# Values estimated by a neural network

[ML-r2SCAN+U] Sc3TaTi10O28 in Immm, at 300 K: lattice thermal conductivity without isotope scattering = 2.9 W/(m K)
[ML-r2SCAN] Mn5AlBi5Se3 in I4/mmm: electron-phonon resistivity at 300 K = 65 uOhm cm
[ML-r2SCAN+U] FeSn2SbO8 in Cmmm, (131) surface: surface energy σ = 1.4 J/m^2
[an ML model of a dielectric-dependent hybrid with spin–orbit coupling] SrSn0.25Ti0.75O3/Sr0.5Pb0.5TiO3 on GdScO3(001) (remark: this method failed a lab check): CBO (Sr0.5Pb0.5TiO3 relative to SrSn0.25Ti0.75O3) = -0.1 eV